# Values estimated by a neural network (not simulated directly)

Y3Rh8Pd (space group R3m), (01-18) surface plane by ML-r2SCAN => surface energy per unit area 2.0 J/m2
LiRuFeSnS4 (space group Pm), (102) surface plane by ML-r2SCAN => surface energy per unit area 0.6 J/m2
CaYCuTeS2 (space group P1), (201) surface by ML-r2SCAN => surface energy per unit area 0.5 J/m2
K3Na21Ag2Au4O3 (space group P31m), (21-30) surface plane by ML-r2SCAN => surface energy per unit area 0.2 J/m2
Sr3B2S6 (space group C2/c), (001) surface plane by ML-r2SCAN+rVV10 => surface energy per unit area 0.5 J/m2
Ir2SnSb (space group Pmc2_1), (010) surface plane by ML-r2SCAN+rVV10 => surface energy per unit area 1.6 J/m2
Sc7Mo (space group P-3m1), (10-11) surface by ML-r2SCAN => surface energy per unit area 1.2 J/m2
Zr9Ta5CoCuMo4 (space group P6_3/mmc), (20-21) surface plane by ML-r2SCAN => surface energy per unit area 2.3 J/m2
LiAl2O2N (space group Pnnm), (010) surface plane by ML-r2SCAN+rVV10 => surface energy per unit area 1.1 J/m2
Co2LiSi (space group Fm-3m), (110) surface plane by ML-r2SCAN => surface energy per unit area 2.1 J/m2
C10H13N5OS (space group C2), (100) surface by ML-r2SCAN+rVV10 => surface energy per unit area 0.1 J/m2
Au13Sn5 (space group Pm), (100) surface plane by ML-r2SCAN => surface energy per unit area 0.6 J/m2
As6O11 (space group P-1), (01-1) surface plane by ML-r2SCAN+U+rVV10 => surface energy per unit area 0.3 J/m2
BaReOs3Si4 (space group Pm), (001) surface plane by ML-r2SCAN => surface energy per unit area 1.3 J/m2
Ba2CaCo2O6 (space group Pmn21), (100) surface by ML-r2SCAN+U => surface energy per unit area 0.8 J/m2
Ga16Pt7Re (space group Cm), (11-1) surface by ML-r2SCAN => surface energy per unit area 1.1 J/m2
Fr2AgNbSe4 (space group Fddd), (011) surface plane by ML-r2SCAN+rVV10 => surface energy per unit area 0.2 J/m2
ZrSc3Ti3Sb10 (space group Cmmm), (201) surface plane by ML-r2SCAN+rVV10 => surface energy per unit area 1.0 J/m2
CaOs6Si4 (space group P-6m2), (20-21) surface by ML-r2SCAN => surface energy per unit area 2.2 J/m2
In2TeSe (space group R3m), (11-20) surface plane by ML-r2SCAN+rVV10 => surface energy per unit area 0.6 J/m2
Ge(BrO3)2 (space group P21), (10-1) surface by ML-r2SCAN+U => surface energy per unit area 0.3 J/m2
Ca3Al (space group Pm-3m), (310) surface by ML-LDA => surface energy per unit area 0.7 J/m2
Li2Au5Sc (space group Pbam), (010) surface plane by ML-r2SCAN => surface energy per unit area 1.0 J/m2
Co3Al4N5 (space group C222), (010) surface by ML-r2SCAN => surface energy per unit area 2.0 J/m2
GaBr (space group R-3), (11-26) surface plane by ML-r2SCAN+rVV10 => surface energy per unit area 0.2 J/m2
Fe(SeO4)2 (space group C2/m), (112) surface by ML-r2SCAN+rVV10 => surface energy per unit area 0.2 J/m2
Sc2TiTeS (space group P2/m), (001) surface plane by ML-r2SCAN => surface energy per unit area 0.8 J/m2
CuGe2 (space group Pnnm), (010) surface plane by ML-r2SCAN => surface energy per unit area 0.8 J/m2
Cr4Ru3RhW (space group P4/mmm), (111) surface plane by ML-r2SCAN => surface energy per unit area 2.7 J/m2
Y2AgTi3Al4 (space group P-4m2), (112) surface by ML-r2SCAN => surface energy per unit area 1.5 J/m2
Sc8MnSn3 (space group P4/mmm), (001) surface plane by ML-r2SCAN => surface energy per unit area 1.0 J/m2
Mn3GeC (space group I4/mcm), (110) surface plane by ML-r2SCAN => surface energy per unit area 1.6 J/m2